Rough figures, taken from calculations and perturbed at random

Task: estimate the approximate HSE06 result for the complex formed by a Ti vacancy and Nb substituting for Ti in rutile TiO₂ (remark: sensitive to the host's soft mode).
Answer: binding energy (positive if they attract) (Fermi level at the host's own trapped electron's level) 0.57 eV

Q: What does approximate HSE06 give for the complex formed by Zr substituting for Hf and Sc substituting for Hf in monoclinic HfO₂?
A: The binding energy (positive if they attract) (between neutral defects) is -0.02 eV.

Task: estimate the approximate HSE06 result for the complex formed by a Ga vacancy and O substituting for N in hexagonal GaN.
Answer: binding energy (positive if they attract) (O_N(+1) + v_Ga(0) → O_N–v_Ga(+1)) 1.32 eV

Q: What does approximate HSE06 give for the complex formed by a Si vacancy and Al substituting for Si in 4H-SiC (remark: Al_Si–v_Si(-1) can rearrange into a lower defect; Al_Si–v_Si can rearrange into a lower defect; v_Si can rearrange into a lower defect)?
A: The binding energy (positive if they attract) (Al_Si(-1) + v_Si(0) → Al_Si–v_Si(-1)) is -0.13 eV.